GaPtO4 (Cmmm) by ML-r2SCAN => enthalpy of formation -1.13 eV per atom